Estimates, from a fitted model

For each compound: ML-estimated Debye temperature θ_D [kelvin]; ML-estimated bulk modulus K [gigapascals]; ML-estimated linear thermal expansion coefficient [ppm/K]; ML-estimated enthalpy of formation [eV per atom]
iron yttrium sulfide FeY₂S₄: 309, 74, 8.4, -1.83
nickel platinum phosphide NiPtP: 242, 204, 11.8, -0.52
ZrFeSi0.75Ge0.25 (Pnma): 468, 161, 9.6, -0.75
Tb5(GeSb)2: 247, 70, 11.8, -1.11
La2Ir2O7: 391, 179, 8.4, -2.30
Tm₂PdMo₂TeO₁₂: 321, 78, 8.8, -2.30
orthorhombic C₂OS₂N₂ (Pnma, No. 62): 205, 8.7, 27.2, 0.22
terbium palladium germanide TbPd₂Ge₂: 277, 121, 13.8, -0.83
LaAu3As: 165, 93, 14.3, -0.66
orthorhombic intermetallic Ga₄Pd (Ccce, No. 68): 297, 89, 16.9, -0.32
LuP2N4: 552, 164, 5.5, -1.15
intermetallic Mo₃Bi₇: 158, 63, 14.6, 0.13
orthorhombic ScCu₀.₄Te₁.₉₄O₀.₀₆ (Pbcm, No. 57): 207, 47.9, 13.8, -1.11
YB₅Ni: 741, 187, 7.8, -0.55
intermetallic CaRh₅: 365, 175, 9.0, -0.13
magnesium iron antimonide MgFeSb: 288, 66, 16.8, -0.25
LiGePt₂: 217, 176, 14.4, -0.63
orthorhombic tantalum oxide Ta₃O₂ (Aem2, No. 39): 365, 283, 6.6, -1.61
intermetallic BaAl₉Pd₂: 387, 82, 14.3, -0.47
lanthanum manganese antimonide La₆MnSb₁₅: 213, 58, 14.9, -0.83
YSi3Mg (Cmmm): 427, 76, 11.8, -0.43
HfNi0.92Pt0.08Sn: 347, 134, 9.9, -0.72
titanium tantalum selenide TiTaSe: 280, 67, 11.2, -0.80
Mn₆Se₃Cl₂O₁₂: 348, 66, 13.3, -1.60
orthorhombic ytterbium thallium oxide YbTlO (Cmcm, No. 63): 168, 54, 21.5, -1.96
Ba₃Al₂Ge₃O₁₂: 416, 93, 8.0, -2.87
zirconium manganese nitride Zr₂Mn₂N₃: 531, 180, 9.6, -1.24
intermetallic Y₀.₇Pr₀.₃: 194, 36.8, 10.7, -0.06
lutetium gallium cobalt carbide Lu₂Ga₂Co₂C: 315, 134, 11.0, -0.58
monoclinic Sb₂Rh₃Se₂ (C2/m, No. 12): 250, 103, 12.1, -0.49
LaBi12Os4: 168, 81, 12.6, -0.02
cubic intermetallic Cr₀.₈₉Ru₀.₁₁ (Pm3̄n, No. 223): 541, 204, 8.8, 0.06